# Values estimated by a neural network for known or invented materials

[ML-r²SCANh] Ca2TiCd2Cl3O6 in P4322: electronic permittivity = 3.73
[ML-PBE0] Dy4SrRaO8 in Pmc2_1: electronic permittivity = 3.77
[ML-r²SCAN] In5Zn5Te3As5Se2 in R-3: electronic permittivity by r2SCAN = 9.8
[ML-r²SCAN+U and HSE06] TiFeBi2O6 in P1: electronic permittivity = 5.70
[ML-HSE06] InBiSb2O8 in P-1: electronic permittivity = 4.42
[ML-r²SCANh] Ga12TiO20 in I23: electronic permittivity = 3.85
[ML-r²SCAN] polytetrafluoroethylene in Pnma: electronic permittivity by r2SCAN = 2.04
[ML-r²SCAN] Ca2Ti3O8 in C2/m: electronic permittivity = 4.49
[ML-r²SCAN and HSE06] CrSc6La17O36 in P1: electronic permittivity = 3.99
[ML-r²SCANh] Na3CoO2 in P42/mnm: electronic permittivity = 3.21
[ML-r²SCAN] Cu3Sc2LaSe6 in P1: electronic permittivity by r2SCAN = 9.8
[ML-r²SCAN] Sn3Ge3Te2S10 in P2_1/c: electronic permittivity by r2SCAN = 6.55
[ML-HSE06] GaC4N2H4Br3 in C2/c: electronic permittivity = 2.99
[ML-r²SCAN+U+rVV10 and HSE06] Mo2Tl3Br9 in P3: electronic permittivity = 4.46
[ML-r²SCAN] AlH2P3O10·2H2O in P2/c: electronic permittivity = 2.34
[ML-r²SCAN] Lu2BeO4 in Pnma: electronic permittivity by r2SCAN = 3.65
[ML-r²SCAN and r²SCAN+rVV10] Si2Te3S in Cm: electronic permittivity = 5.99
[ML-r²SCAN] Ni2RaO3 in Immm: electronic permittivity by r2SCAN = 5.76
[ML-HSE06] cesium germanium iodide in Pnma: electronic permittivity = 5.32
[ML-HSE06] AlBiSe3 in P2_1/m: electronic permittivity = 7.82
[ML-r²SCAN] Au9PaNa9S11 in P1: electronic permittivity = 5.23
[ML-HSE06] Mn6Te3PCl11 in Cmc2_1: electronic permittivity = 4.55
[ML-r²SCAN] CdK4As2 in R-3m: electronic permittivity by r2SCAN = 4.70
[ML-r²SCAN and r²SCAN+rVV10] selenium monoxide in C2: electronic permittivity = 5.04
[ML-r²SCAN] Mo2Si2O7 in C2/m: electronic permittivity by r2SCAN = 3.91
[ML-r²SCAN] Bi2HoO4Cl in P4/mmm: electronic permittivity = 5.09
[ML-r²SCAN] SnAl2BeP4 in I-4: electronic permittivity by r2SCAN = 8.7
[ML-r²SCAN] Be2LaB3O8 in P1: electronic permittivity by r2SCAN = 3.38
[ML-r²SCAN] TaCu3O4 in I-4: electronic permittivity = 5.75
[ML-HSE06] Cu2CdGe3S8 in C2: electronic permittivity = 6.32
[ML-r²SCAN] GaRb3F6 in Fm-3m: electronic permittivity by r2SCAN = 2.01
[ML-HSE06] zinc indium telluride in I422: electronic permittivity = 8.7